Surrogate-model predictions

film of Nb2C(201) (Pnma) on KDyS2(10-14) (R-3m)
functional: ML-r2SCAN+rVV10
remark: this method failed a lab check: work of separation
ideal work of separation: 1.54 J m⁻²

film of Cu3NbSe4(100) (P-43m) on GaP(110) (F-43m)
functional: ML-r2SCAN+rVV10
ideal work of separation: 0.62 J m⁻²

film of Cs(100) (Im-3m) on Ti6O(0001) (P-31c)
functional: ML-r2SCAN+rVV10
ideal work of separation: 1.03 J m⁻²

Mo(110)/V2O5(001)
functional: ML-r2SCAN+rVV10
remark: this method failed a lab check: a work of adhesion's change between two substrates
ideal work of separation: 2.48 J m⁻²

film of Nb5Si3(101) (I4/mcm) on RbO(011) (Immm)
functional: ML-r2SCAN+rVV10
remark: this method failed a lab check: work of separation
ideal work of separation: 0.77 J m⁻²

Pm-3m PdCu3(100) on I4/mmm Ca4As2O(001)
functional: ML-r2SCAN+rVV10
remark: this method failed a lab check: work of separation
ideal work of separation: 1.58 J m⁻²

film of Ni2In3(10-10) (P-3m1) on YGe(001) (Cmcm)
functional: ML-r2SCAN+rVV10
ideal work of separation: 2.18 J m⁻²

film of Ti3Al(10-10) (P6_3/mmc) on Pd2Si(11-21) (P-62m)
functional: ML-r2SCAN+rVV10
ideal work of separation: 3.88 J m⁻²

film of Hf5Te4(100) (I4/m) on BN(100) (F-43m)
functional: ML-r2SCAN+rVV10
remark: this method failed a lab check: work of separation
ideal work of separation: 1.73 J m⁻²

Re(0001) on TaN-ended TaN(0001) (ε-TaN structure)
functional: ML-r2SCAN+rVV10
remark: this method has passed no lab check, and failed one on pairs that react
ideal work of separation: 3.42 J m⁻²

film of SrHg(111) (Pm-3m) on Ta2C(01-11) (P-3m1)
functional: ML-r2SCAN+rVV10
ideal work of separation: 1.86 J m⁻²

Ba(110)/LaScO3(010)
functional: ML-r2SCAN+rVV10
remark: this method failed a lab check: a work of adhesion's change between two substrates
ideal work of separation: 1.27 J m⁻²

film of LiI(100) (Fm-3m) on SrAgP(10-10) (P6_3/mmc)
functional: ML-r2SCAN+rVV10
ideal work of separation: 0.5 J m⁻²

P21/c Pd7Se2(001) on Im-3m Li(110)
functional: ML-r2SCAN+rVV10
ideal work of separation: 2.73 J m⁻²

film of HfRu(100) (Pm-3m) on CuS2(110) (Pa-3)
functional: ML-r2SCAN+rVV10
ideal work of separation: 5.12 J m⁻²

film of MgCu2(111) (Fd-3m) on SrMg2Sb2(0001) (P-3m1)
functional: ML-r2SCAN+rVV10
remark: this method failed a lab check: work of separation
ideal work of separation: 2.05 J m⁻²

film of FePt(001) (P4/mmm) on TiO2(112) (I4_1/amd)
functional: ML-r2SCAN+rVV10
remark: this method failed a lab check: work of separation
ideal work of separation: 1.9 J m⁻²

film of NiSb(10-10) (P6_3/mmc) on TiO2(101) (I4_1/amd)
functional: ML-r2SCAN+rVV10
remark: this method failed a lab check: work of separation
ideal work of separation: 0.36 J m⁻²

film of Sc2Si2O7(010) (C2/m) on BaSe(100) (Fm-3m)
functional: ML-r2SCAN+rVV10
ideal work of separation: 0.84 J m⁻²

film of Fe2B(101) (I4/mcm) on NiGe(001) (Pnma)
functional: ML-r2SCAN+rVV10
ideal work of separation: 3.29 J m⁻²

film of Rb2CaH4(001) (I4/mmm) on Li2AgSb(110) (F-43m)
functional: ML-r2SCAN+rVV10
ideal work of separation: 0.52 J m⁻²

film of Co3O4(110) (Fd-3m) on SrF2(110) (Fm-3m)
functional: ML-r2SCAN+rVV10
ideal work of separation: 1.11 J m⁻²

film of YOF(0001) (R-3m) on Te(10-10) (P3_121)
functional: ML-r2SCAN+rVV10
ideal work of separation: 0.23 J m⁻²

film of Au(100) (Fm-3m) on GaGeTe(0001) (R-3m)
functional: ML-r2SCAN+rVV10
remark: this method failed a lab check: work of separation
ideal work of separation: 0.7 J m⁻²

film of Pt(111) (Fm-3m) on GaAs(110) (F-43m)
functional: ML-r2SCAN+rVV10
remark: this method failed a lab check: work of separation
ideal work of separation: 2.57 J m⁻²

film of Pt2Si(101) (I4/mmm) on Fe(110) (Im-3m)
functional: ML-r2SCAN+rVV10
ideal work of separation: 3.55 J m⁻²

Pt(111)/NbB(010)
functional: ML-r2SCAN+rVV10
remark: this method has passed no lab check, and failed one on pairs that react
ideal work of separation: 5.46 J m⁻²

film of Ho(10-10) (P6_3/mmc) on NbN(10-10) (P-6m2)
functional: ML-r2SCAN+rVV10
ideal work of separation: 3.47 J m⁻²

Be(0001)/Al-terminated AlB2(0001)
functional: ML-r2SCAN+rVV10
remark: this method has passed no lab check, and failed one on pairs that react
ideal work of separation: 2.42 J m⁻²

film of NbN(10-10) (P-6m2) on PbS(110) (Fm-3m)
functional: ML-r2SCAN+rVV10
remark: this method failed a lab check: work of separation
ideal work of separation: 0.71 J m⁻²

film of NdCd(111) (Pm-3m) on ScB12(111) (Fm-3m)
functional: ML-r2SCAN+rVV10
ideal work of separation: 4.08 J m⁻²

I4/mmm NbPd3(112) on R-3m Bi(01-12)
functional: ML-r2SCAN+rVV10
ideal work of separation: 2.18 J m⁻²